Estimated by a model fitted to DFT

## TiSi (001) (Pnma) grown on Cu3Sn (021) (Pmmn)
surrogate r²SCAN+rVV10 results
ideal work of separation (W_sep): 2.19 J/m^2

## BaS (100) (Fm-3m) grown on AlInP2 (001) (P-4m2) [zincblende (100)]
surrogate r²SCAN+rVV10 results
ideal work of separation (W_sep): 0.68 J/m^2

## I4/mcm TiSb2(110) on P212121 ZnO2H2(010)
surrogate r²SCAN+rVV10 results
remark: this method failed a lab check: work of separation
ideal work of separation (W_sep): 1.2 J/m^2

## SrCl2 (110) (Fm-3m) grown on Si (110) (Fd-3m)
surrogate r²SCAN+rVV10 results
ideal work of separation (W_sep): 0.43 J/m^2

## ZrTe5 (021) (Cmcm) grown on Ta2AlC (0001) (P63/mmc)
surrogate r²SCAN+rVV10 results
ideal work of separation (W_sep): 2.5 J/m^2

## Cd (10-10) (P63/mmc) grown on RuSb2 (010) (Pnnm)
surrogate r²SCAN+rVV10 results
remark: this method failed a lab check: work of separation
ideal work of separation (W_sep): 1.24 J/m^2

## Li2CN2 (101) (I4/mmm) grown on ZrO2 (101) (P42/nmc)
surrogate r²SCAN+rVV10 results
ideal work of separation (W_sep): 0.8 J/m^2

## Sr (10-10) (P63/mmc) grown on HgIn (10-14) (R-3m)
surrogate r²SCAN+rVV10 results
ideal work of separation (W_sep): 1.75 J/m^2

## P63/mmc Nb2AlC(10-10) on Im-3m Fe(110)
surrogate r²SCAN+rVV10 results
ideal work of separation (W_sep): 2.72 J/m^2

## PtGe2 (010) (Pnnm) grown on Ag2SO4 (111) (Fddd)
surrogate r²SCAN+rVV10 results
remark: this method failed a lab check: work of separation
ideal work of separation (W_sep): 1.07 J/m^2

## Pm-3n Nb3Te(110) on I-4 Cu2ZnSnS4(100)
surrogate r²SCAN+rVV10 results
remark: this method failed a lab check: work of separation
ideal work of separation (W_sep): 3.66 J/m^2

## LiPd (10-10) (P-6m2) grown on Zn2V2O7 (110) (C2/m)
surrogate r²SCAN+rVV10 results
remark: this method failed a lab check: work of separation
ideal work of separation (W_sep): 1.32 J/m^2

## Ti2GaN (0001) (P63/mmc) grown on Na2S (111) (Fm-3m)
surrogate r²SCAN+rVV10 results
remark: this method failed a lab check: work of separation
ideal work of separation (W_sep): 0.65 J/m^2

## Al (100) (Fm-3m) grown on CoSn (0001) (P6/mmm)
surrogate r²SCAN+rVV10 results
ideal work of separation (W_sep): 3.59 J/m^2

## InSb (110) (F-43m) grown on Ga2AsP (100) (P-4m2) [zincblende (110)]
surrogate r²SCAN+rVV10 results
ideal work of separation (W_sep): 0.69 J/m^2

## PtCoO2 (0001) (R-3m) grown on YPt3 (100) (Pm-3m)
surrogate r²SCAN+rVV10 results
ideal work of separation (W_sep): 4.88 J/m^2

## TbAs (100) (Fm-3m) grown on Zr2Si (211) (I4/mcm)
surrogate r²SCAN+rVV10 results
ideal work of separation (W_sep): 1.95 J/m^2

## BaS (100) (Fm-3m) grown on K3Bi (0001) (P63/mmc)
surrogate r²SCAN+rVV10 results
ideal work of separation (W_sep): 0.31 J/m^2

## Cu2ZnSnS4 (100) (I-4) grown on BiGaO3 (001) (Pcca)
surrogate r²SCAN+rVV10 results
ideal work of separation (W_sep): 0.86 J/m^2

## TiIr3 (100) (Pm-3m) grown on CdCl2 (0001) (R-3m)
surrogate r²SCAN+rVV10 results
remark: this method failed a lab check: work of separation
ideal work of separation (W_sep): 1.06 J/m^2

## Ta (110) (Im-3m) grown on RuB2 (001) (Pmmn)
surrogate r²SCAN+rVV10 results
ideal work of separation (W_sep): 4.64 J/m^2

## ScRh3 (110) (Pm-3m) grown on Ta2C (01-11) (P-3m1)
surrogate r²SCAN+rVV10 results
ideal work of separation (W_sep): 4.9 J/m^2

## Al (100) (Fm-3m) grown on Ba3As14 (010) (P21/c)
surrogate r²SCAN+rVV10 results
remark: this method failed a lab check: work of separation
ideal work of separation (W_sep): 0.62 J/m^2

## La10Si8O3 (10-10) (P6/mmm) grown on MoO2 (100) (P21/c)
surrogate r²SCAN+rVV10 results
ideal work of separation (W_sep): 1.91 J/m^2